Estimates, from a fitted model

Columns: ML-estimated static dielectric constant; ML-estimated T_m [K]
TePbSiSe₆ | 29.3 814
Li₂CaMgV₂O₈ | 9.2 1443
NdLuO₃ | 24.0 2515
BiMgO₃ | 21.4 1483
BeAlSiS₄(SH) | 7.1 1096
Mg₄TbB₃O₁₀ | 9.1 1680
LuGaO₃ (space group #62) | 15.4 2141
Rb₃WS₃ClO | 6.3 880
KZnI₃ | 7.0 626
NaYSi | 23.0 1488
Sr₅Ta₂P₂O₁₅ | 14.2 2000
KCu₃Br₇ | 7.0 608
LiBiAs₄S₈ | 38.0 755
Ca4YRh3O10 | 14.4 1927
potassium magnesium orthovanadate (KMgVO₄) | 7.2 1371
GdAlS₃ (space group #62) | 18.5 1537
Mg₂As₁.₅P₀.₅O₇ | 8.0 1434
Ca2BeCuCl2O3 | 8.4 1451
Pb₂Ge₂ZnO₇ (space group #113) | 20.0 1233
Be₀.₁Ca₀.₉O | 12.3 2505
AlAs₃H₁₈CSe₂O₁₄ | 5.5 500
Ca₄InLa₃O₁₀ | 23.0 2046
Al0.95In0.05N | 9.5 2505
Sr₄ZrV₂GeO₉ | 19.3 1979
SrVBO₅ | 12.8 1412
Ca₃MoN₄ | 12.8 1859
V₂SiO₄ | 7.0 2099
Ca₀.₆₇Ba₀.₃₃MoO₃ | 19.2 1807
In₃BiO₇ | 15.7 1697
Mg₀.₈Pb₀.₂HfO₃ | 35.5 2137
Dy₂Ge₂Cr₇O₂₈ (space group #15) | 8.1 993
ErCu2O5 | 13.1 1520